Machine-learning estimates, not calculations

ML-predicted HSE06 gives Re interstitial carrying total charge +2 in InGaAs2 (ordered zinc-blende) a hopping barrier for long-range diffusion of 1 eV.
estimated HSE06 gives the nearest-neighbour configuration of La occupying one Si site and Sc substituting for Si in beta-Si3N4 (remark: shallow levels aren't counted) a +1/0 level relative to the VBM of 0.4 eV.
ML-estimated HSE06 gives one Ba atom in place of a host Zr atom and the F interstitial side by side in zircon-type ZrSiO4 (remark: shallow levels aren't counted) a E(-1/-2) − E_VBM of 2.34 eV.
ML-r2SCAN predicts that the +1 state of diffusing Y interstitials in HfO2 [P21/c] (monoclinic) has a long-range migration barrier of 2.35 eV.